Estimates for ideal, clean interfaces

## I41/amd YSi2(001)/Fm-3m AgBr(100)
estimated r²SCAN+rVV10 results
remark: this method failed a lab check: work of separation
work of separation: 1.2 J/m²

## Pm-3m YAg(100)/P63mc CuI(11-20)
estimated r²SCAN+rVV10 results
remark: this method failed a lab check: work of separation
work of separation: 1.8 J/m²

## Pm-3m CoGa(110)/Fm-3m Co2FeSi(111)
estimated r²SCAN+rVV10 results
work of separation: 3.8 J/m²

## P-3m1 Ta2C(0001) on P6422 TaSi2(0001)
estimated r²SCAN+rVV10 results
work of separation: 5.3 J/m²

## I4/mcm TiSb2(110)/I4/mmm Ba2ZnN2(001)
estimated r²SCAN+rVV10 results
remark: this method failed a lab check: work of separation
work of separation: 1 J/m²

## Pbcn Mo2C(111)/F-43m NdPdBi(110)
estimated r²SCAN+rVV10 results
remark: this method failed a lab check: work of separation
work of separation: 2.6 J/m²

## P4/mmm NbRu(111)/I4/mmm Ba2SnO4(001)
estimated r²SCAN+rVV10 results
remark: this method failed a lab check: work of separation
work of separation: 2.1 J/m²

## P42/mnm TaO2(100)/Fm-3m KI(110)
estimated r²SCAN+rVV10 results
remark: this method failed a lab check: work of separation
work of separation: 0.5 J/m²

## Fm-3m Pt(100)/P213 ZrOS(100)
estimated r²SCAN+rVV10 results
remark: this method failed a lab check: work of separation
work of separation: 2.6 J/m²

## Fm-3m HfN(100) on I4/mmm WSi2(001)
estimated r²SCAN+rVV10 results
work of separation: 3.1 J/m²

## P21/m Pt6Si5(001)/R-3m KYS2(0001)
estimated r²SCAN+rVV10 results
remark: this method failed a lab check: work of separation
work of separation: 0.4 J/m²

## I4/mmm HfH2(101) on Im-3m K(100)
estimated r²SCAN+rVV10 results
work of separation: 0.5 J/m²

## I4/mcm Co2B(101) on P42/mnm ZnF2(100)
estimated r²SCAN+rVV10 results
remark: this method failed a lab check: work of separation
work of separation: 1 J/m²

## Pnnm CrB4(101) on Pbam Ru5Si3(110)
estimated r²SCAN+rVV10 results
work of separation: 4.2 J/m²

## P6/mmm YbSi2(10-11)/Fd-3m PrPt2(110)
estimated r²SCAN+rVV10 results
work of separation: 2.9 J/m²

## Aem2 Ta3S2(010)/Pnma Ni2Si(001)
estimated r²SCAN+rVV10 results
work of separation: 1.1 J/m²

## P63/mcm Sc5Si3(0001)/Fddd RuAl2(001)
estimated r²SCAN+rVV10 results
remark: this method failed a lab check: work of separation
work of separation: 2.8 J/m²

## P6/mmm TiB2(10-12)/I4/mmm Ba2ZnN2(101)
estimated r²SCAN+rVV10 results
remark: this method failed a lab check: work of separation
work of separation: 2.4 J/m²

## P6222 TaGe2(0001)/P4/nmm Ta2Se(001)
estimated r²SCAN+rVV10 results
work of separation: 0.9 J/m²

## Pa-3 PdSb2(111) on P4/mmm CoPt(101)
estimated r²SCAN+rVV10 results
work of separation: 2.5 J/m²

## C2/c BiO2(100)/Fm-3m Ba2MgWO6(111)
estimated r²SCAN+rVV10 results
work of separation: 1.5 J/m²

## R-3c LaCuO3(01-12) on P63/mcm Zr5Al3C(10-10)
estimated r²SCAN+rVV10 results
work of separation: 7.3 J/m²

## P63/m Nb3S4(11-20)/Fm-3m NiSi2(111)
estimated r²SCAN+rVV10 results
work of separation: 1 J/m²

## P4/mmm MnIr(112)/Cmcm ZrGe2(001)
estimated r²SCAN+rVV10 results
work of separation: 3.4 J/m²